Machine-learning estimates, not calculations

diamond cubic Si in Fd-3m, interstitial K atom next to S occupying one Si site | ML-estimated HSE06 (remark: shallow levels aren't counted) | transition level above valence band (+1/0) 1.06 eV
4H-SiC, extra Cr atom between lattice sites directly beside Al substituting for C | ML-estimated HSE06 | binding energy (positive if they attract) (between neutral defects) 2.32 eV
β-Ga2O3 in C2/m, nearest-neighbour pair of one Be atom in an interstitial position and Sn occupying one Ga site | ML-predicted HSE06 | energy lowering upon pairing, Sn_Ga(+1) + Be_i(0) → Sn_Ga–Be_i(+1) 0.29 eV
α-quartz SiO2 in P3221, nearest-neighbor pair of an extra, interstitial Li atom and a F_O substitution | surrogate HSE06 (remark: shallow levels aren't counted) | ε(+2/0) referenced to the valence band edge 3.75 eV
hexagonal La2O3, Ge on La's site next to interstitial Cl | ML-predicted HSE06 | binding energy of the +3 complex 0.54 eV
HfO2 in Pca21, Sc on Hf's site next to interstitial Na | ML-predicted HSE06 (remark: shallow levels aren't counted) | transition level above valence band (0/-2) 5.8 eV
TiO2 in I41/amd, Mn_i [+1], anatase | estimated HSE06 | migration energy 1.05 eV
zinc-blende SiGe in F-43m, nearest-neighbor pair of the germanium vacancy and rhenium in place of one silicon atom, an ordered alloy | ML-HSE06 | complex binding energy, Re_Si(+1) + v_Ge(0) → Re_Si–v_Ge(+1) 1.68 eV
ZrO2, vacancy-mediated Cl_O (V_O partner) carrying total charge +3, tetragonal | ML-estimated r2SCAN | activation energy for migration 1.39 eV
bixbyite In2O3, Mn at an interstitial site in the first coordination shell of Hf on the In sublattice | ML-estimated HSE06 | binding energy (positive if they attract) (Hf_In(+1) + Mn_i(0) → Hf_In–Mn_i(+1)) 0.04 eV
MgO in Fm-3m, Cu migration by the vacancy mechanism, rock-salt, on Mg's site, paired with a vacancy of Mg, charge -3 | estimated r2SCAN | energy barrier for diffusion (excluding formation) 1.82 eV
romarchite (SnO), Ga_Sn-Ta_Sn pair | ML-estimated HSE06 | pair binding energy (Ga_Sn(-1) + Ta_Sn(+1) → Ga_Sn–Ta_Sn(0)) 0.31 eV
rutile GeO2, K on Ge's site next to Li on Ge's site | estimated HSE06 (remark: shallow levels aren't counted) | 0/-1 level below the conduction band minimum 2.51 eV
2H-MoS2 in P63/mmc, complex of O in place of one S atom and Zr at a Mo site | surrogate HSE06 | binding energy of the neutral pair 0.38 eV
zinc-blende GaAs, Ta occupying one Ga site and Sc on the Ga sublattice on neighbouring sites | estimated HSE06 | binding energy (attraction positive) for Sc_Ga(0) + Ta_Ga(+2) → Sc_Ga–Ta_Ga(+2) 0.04 eV
β-Si3N4, O(N) diffusing via V(N) carrying total charge 0 | surrogate r2SCAN | migration barrier 5.1 eV
zinc-blende InP, Nb_In + V_In complex in charge state -1 | surrogate r2SCAN | long-range migration barrier 1.77 eV
HfZrO4 in Pc, W on the Zr sublattice in the first coordination shell of the Li-on-Hf substitution, an ordered alloy | ML-HSE06 | complex binding energy, Li_Hf(-3) + W_Zr(+2) → Li_Hf–W_Zr(-1) 1.42 eV
diamond, Ge_C-Cr_i complex | estimated HSE06 (remark: shallow levels aren't counted) | transition level above valence band (+2/+1) 1.71 eV
Si2N2O in Cmc21, 1NN complex of Mg substituting for Si with the N vacancy | surrogate HSE06 | equilibrium binding energy at mid-gap 3.13 eV
wurtzite ZnO, one Ga atom in place of a host Zn atom immediately neighbouring an extra Na atom between lattice sites | ML-predicted HSE06 | pair binding energy at total charge +2 -0.53 eV
wurtzite AlN, interstitial Co next to interstitial Na | estimated HSE06 (remark: shallow levels aren't counted) | ε(0/-1) above the valence band maximum 5.52 eV
zinc-blende CdTe, Sb_Cd bound to a nearest-neighbour Cd vacancy in the +1 charge state | estimated HSE06 | migration barrier 1.75 eV
wurtzite BeO, Cd at a site normally held by Be and one Fe atom in an interstitial position on neighbouring sites | estimated HSE06 | binding energy (positive if they attract) (Fermi level at the valence band's top) -1.09 eV